Estimates from a network trained on simulations for possibly hypothetical materials (not calculations)

ML-HSE06 + SOC run on ZnSe–Zn₀.₇₅Mg₀.₂₅S₀.₃₇₅Se₀.₅₆₂₅Te₀.₀₆₂₅ heterointerface on ZnSe(001) (remark: this method failed a lab check) finished: conduction band lineup (Zn₀.₇₅Mg₀.₂₅S₀.₃₇₅Se₀.₅₆₂₅Te₀.₀₆₂₅ measured from ZnSe) = 0.1 eV
ML-HSE06 + SOC run on Hg₀.₅Zn₀.₅Se–ZnSe heterointerface on GaAs(001) (remark: this method failed a lab check) finished: conduction band lineup (ZnSe measured from Hg₀.₅Zn₀.₅Se) = 1.1 eV
ML-HSE06 + SOC run on Al₀.₀₆₂₅Ga₀.₉₃₇₅P₀.₁₈₇₅Sb₀.₈₁₂₅–In₀.₁₂₅Al₀.₈₇₅As₀.₁₂₅Sb₀.₈₇₅ heterointerface on InP(001) (remark: this method failed a lab check) finished: conduction band lineup (In₀.₁₂₅Al₀.₈₇₅As₀.₁₂₅Sb₀.₈₇₅ measured from Al₀.₀₆₂₅Ga₀.₉₃₇₅P₀.₁₈₇₅Sb₀.₈₁₂₅) = 0.0 eV
ML-HSE06 + SOC run on GaN/In0.3125Al0.3125Ga0.375N on Al0.4375Ga0.5625N(0001) (remark: this method failed a lab check) finished: conduction band lineup (In₀.₃₁₂₅Al₀.₃₁₂₅Ga₀.₃₇₅N measured from GaN) = -0.5 eV
ML-HSE06 + SOC run on CdSe–GaSb heterointerface on ZnTe(110) (remark: this method failed a lab check) finished: conduction band lineup (GaSb measured from CdSe) = 0.7 eV
ML-HSE06 + SOC run on GaAs–Hg₀.₄₃₇₅Mg₀.₅₆₂₅S heterointerface on InP(001) (remark: this method failed a lab check) finished: conduction band lineup (Hg₀.₄₃₇₅Mg₀.₅₆₂₅S measured from GaAs) = -0.1 eV
ML-HSE06 + SOC run on Al₀.₅Ga₀.₅N–In₀.₁₂₅Al₀.₈₇₅N heterointerface on AlN(0001) (remark: this method failed a lab check) finished: conduction band lineup (In₀.₁₂₅Al₀.₈₇₅N measured from Al₀.₅Ga₀.₅N) = -0.1 eV
ML-HSE06 + SOC run on In₀.₀₆₂₅Ga₀.₉₃₇₅N–In₀.₁₂₅Al₀.₈₇₅N heterointerface on Mg₀.₀₆₂₅Zn₀.₉₃₇₅O(0001) (remark: this method failed a lab check) finished: conduction band lineup (In₀.₁₂₅Al₀.₈₇₅N measured from In₀.₀₆₂₅Ga₀.₉₃₇₅N) = 0.8 eV
ML-HSE06 + SOC run on GaAs–Si₀.₅₉₃₇₅Ge₀.₄₀₆₂₅ heterointerface on In₀.₂₅Ga₀.₇₅As(001) (remark: this method failed a lab check) finished: conduction band lineup (Si₀.₅₉₃₇₅Ge₀.₄₀₆₂₅ measured from GaAs) = -0.3 eV
ML-HSE06 + SOC run on GaAs0.1875P0.25Sb0.5625/In0.3125Al0.6875P on AlAs0.75P0.25(001) (remark: this method failed a lab check) finished: conduction band lineup (In₀.₃₁₂₅Al₀.₆₈₇₅P measured from GaAs₀.₁₈₇₅P₀.₂₅Sb₀.₅₆₂₅) = -0.3 eV
ML-HSE06 + SOC run on In0.125Al0.875P/Zn0.6875Mg0.3125Se on GaP(001) (remark: this method failed a lab check) finished: conduction band lineup (Zn₀.₆₈₇₅Mg₀.₃₁₂₅Se measured from In₀.₁₂₅Al₀.₈₇₅P) = 0.3 eV
ML-HSE06 + SOC run on Si₀.₄₃₇₅Ge₀.₅₆₂₅–In₀.₀₆₂₅Al₀.₄₃₇₅Ga₀.₅As heterointerface on Ge(110) (remark: this method failed a lab check) finished: conduction band lineup (In₀.₀₆₂₅Al₀.₄₃₇₅Ga₀.₅As measured from Si₀.₄₃₇₅Ge₀.₅₆₂₅) = 0.4 eV